{"formula": "CaMg(AsO4)F", "sg": "C2/c", "xc": "ML-r2SCAN", "remark": "without LO-TO splitting", "highest optical phonon frequency at Γ [cm⁻¹]": 860}
{"formula": "rhombohedral TaGa₂B₂Mo", "sg": "R-3", "xc": "ML-r2SCAN", "remark": "without LO-TO splitting", "highest optical phonon frequency at Γ [cm⁻¹]": 708}
{"formula": "FeLa2Ti4O12", "sg": "Amm2", "xc": "ML-HSE06", "remark": "without LO-TO splitting", "highest optical phonon frequency at Γ [cm⁻¹]": 823}
{"formula": "orthorhombic ZrBaTe₃", "sg": "Pnma", "xc": "ML-r2SCAN+rVV10", "remark": "without LO-TO splitting", "highest optical phonon frequency at Γ [cm⁻¹]": 209}
{"formula": "Ag2ZnGeS4", "sg": "Pmn21", "xc": "ML-r2SCAN", "remark": "without LO-TO splitting", "highest optical phonon frequency at Γ [cm⁻¹]": 390}
{"formula": "tetragonal AlPt₂Zr₂Sb", "sg": "I-42d", "xc": "ML-r2SCAN", "remark": "without LO-TO splitting", "highest optical phonon frequency at Γ [cm⁻¹]": 306}
{"formula": "triclinic GaGeCO₆", "sg": "P-1", "xc": "ML-r2SCANh", "remark": "without LO-TO splitting", "highest optical phonon frequency at Γ [cm⁻¹]": 1480}
{"formula": "monoclinic RuScAg₂O₅", "sg": "P2₁/c", "xc": "ML-r2SCANh", "remark": "without LO-TO splitting", "highest optical phonon frequency at Γ [cm⁻¹]": 724}
{"formula": "orthorhombic Sm₂ZnS₂O₁₄Se₂", "sg": "Pnn2", "xc": "ML-r2SCAN", "remark": "without LO-TO splitting", "highest optical phonon frequency at Γ [cm⁻¹]": 1188}
{"formula": "triclinic NbTeF₂", "sg": "P-1", "xc": "ML-r2SCAN+rVV10", "remark": "without LO-TO splitting", "highest optical phonon frequency at Γ [cm⁻¹]": 472}
{"formula": "cubic ordered MgTe₀.₈₇₅Se₀.₁₂₅", "sg": "F-43m", "xc": "ML-r2SCAN+rVV10", "remark": "without LO-TO splitting", "highest optical phonon frequency at Γ [cm⁻¹]": 294}
{"formula": "hexagonal Sn₃Ba₃Si₂O₁₃", "sg": "P-62m", "xc": "ML-r2SCAN", "remark": "without LO-TO splitting", "highest optical phonon frequency at Γ [cm⁻¹]": 1018}
{"formula": "trigonal NiCrHf₃As₂", "sg": "P3m1", "xc": "ML-PBEsol+U", "remark": "without LO-TO splitting", "highest optical phonon frequency at Γ [cm⁻¹]": 294}
{"formula": "monoclinic Cu₂GdF₈", "sg": "C2", "xc": "ML-PBEsol+U", "remark": "without LO-TO splitting", "highest optical phonon frequency at Γ [cm⁻¹]": 562}
{"formula": "orthorhombic Ac₃Si₆N₁₁", "sg": "Pmmn", "xc": "ML-HSEsol", "remark": "without LO-TO splitting", "highest optical phonon frequency at Γ [cm⁻¹]": 1116}
{"formula": "triclinic PbRb₂O₂", "sg": "P-1", "xc": "ML-r2SCAN", "remark": "without LO-TO splitting", "highest optical phonon frequency at Γ [cm⁻¹]": 511}
{"formula": "CdZnS2", "sg": "Pna21", "xc": "ML-r2SCAN", "remark": "without LO-TO splitting", "highest optical phonon frequency at Γ [cm⁻¹]": 324}
{"formula": "tetragonal CdSiP₂", "sg": "P-4m2", "xc": "ML-r2SCAN", "remark": "without LO-TO splitting", "highest optical phonon frequency at Γ [cm⁻¹]": 481}
{"formula": "orthorhombic La₂Sb₃O₈Cr₂", "sg": "Pnnm", "xc": "ML-r2SCAN", "remark": "without LO-TO splitting", "highest optical phonon frequency at Γ [cm⁻¹]": 724}
{"formula": "Rh2MnSn", "sg": "Fm-3m", "xc": "ML-r2SCAN", "remark": "without LO-TO splitting", "highest optical phonon frequency at Γ [cm⁻¹]": 213}
{"formula": "tetragonal AlCoTe₂", "sg": "I-42d", "xc": "ML-r2SCANh", "remark": "without LO-TO splitting", "highest optical phonon frequency at Γ [cm⁻¹]": 331}
{"formula": "ErScS3", "sg": "Pnma", "xc": "ML-r2SCAN", "remark": "without LO-TO splitting", "highest optical phonon frequency at Γ [cm⁻¹]": 366}
{"formula": "rhombohedral Ni₃Sb₄O₆F₆", "sg": "R3", "xc": "ML-r2SCAN+U", "remark": "without LO-TO splitting", "highest optical phonon frequency at Γ [cm⁻¹]": 736}
{"formula": "Sb2Te2S", "sg": "Pnma", "xc": "ML-r2SCAN+rVV10", "remark": "without LO-TO splitting", "highest optical phonon frequency at Γ [cm⁻¹]": 296}